According to ML-r2SCAN+rVV10 and r2SCAN, Mg3BiI3 in No. 214 has an IR intensity summed over all modes of 1487 km/mol.
At the ML-r2SCAN meta-GGA level, Li8As2Te in I41md shows an IR intensity summed over all modes of 3883 km/mol.
At the ML-r2SCAN+U and HSE06 level, Mg2Ag3F7 in No. 139 shows an IR intensity summed over all modes of 2603 km/mol.
According to ML-r2SCAN meta-GGA, CaCu2HfS4 in I222 has an IR intensity summed over all modes of 2296 km/mol.